NaKCd₂P₂ (No. 164)
functional: ML-r²SCAN+rVV10
D_calc: 3.98 g/cm^3

NbCu2Bi3As2O14 (P212121)
functional: ML-r²SCAN+U
D_calc: 7.18 g/cm^3